Estimated by a model fitted to DFT

orthorhombic TiSi(210)/hexagonal Ru(101̄1) stack
functional: ML-predicted r2SCAN+rVV10
work of separation: 4.7 J m⁻²